Calculated results with some random noise added

approximate DFT-HSE06 gives Ta on Hf's site in HfO2 (space group Pca21) (remark: some electrons of Ta_Hf(-4) may be the host's own; some electrons of Ta_Hf(-5) may be the host's own; Ta_Hf(-5) may not be converged) a transition level (4-/5-) above Ev of 5.7 eV.
approximate DFT-HSE06 gives Fe on Ga's site next to Li on Ga's site in beta-Ga2O3 (space group C2/m) a double donor level (2+/+) above Ev of 0.4 eV.